# A fitted model's guesses (not first-principles results)

intermetallic HfCuAu4 (#12) was studied in ML-DFT-r2SCAN, where its net magnetization equals 0.028 T. the lithium lead vanadium oxide LiPbV3O9 (#2) (T = 300 K) was studied in ML-DFT-r2SCAN, where its percentage contribution of tunneling to thermal conductivity equals 31.1. Within ML-DFT-r2SCAN, CaAg2F8 (P4/mcc) is found to have an elastic tensor component C44 of 16.8 GPa. Within ML-DFT-HSE06, MnSiTe2O8 (#5) is found to have a net magnetization of 0.000 Bohr magnetons per atom. Within ML-DFT-r2SCAN, Na5FeO2Se (#123) is found to have a bandwidth of spin-wave excitations of 8.5 meV. Within ML-DFT-HSE06, the silver nickel aluminum fluoride AgNiAlF6 (#163) is found to have a reflectance R (hν < Eg) of 0.0365. Within ML-DFT-r2SCAN, Zr3Sc5In2Pd5Pb5 (R-3) is found to have an imaginary part of the interband dielectric function at 0.5 eV of 29.0. Within ML-DFT-r2SCAN, intermetallic Ti2NbZn6 (#8) is found to have an estimated band gap with SOC of 0.00 eV.